cubic SrO (100) on an orthorhombic FeP₂ (010) substrate was studied in ML-r2SCAN+rVV10, where its shortest interatomic distance across the interface equals 3.21 Å.
Be₂MnF₆ (space group Cmc2₁, #36) was studied in ML-r2SCAN+U, where its E(next same-spin CB) − E(lowest CB) equals 1.02 eV.
Within ML-r2SCAN meta-GGA, MnMoAsO5 (space group P21/c) is found to have an energetic preference for ferromagnetism over the lowest-lying alternative ordering of -23 meV per magnetic atom.
Within ML-r2SCAN meta-GGA, Co₄NiPt₃ (space group I4/mmm, #139) is found to have a largest site-resolved magnetic moment of 2.14 μ_B.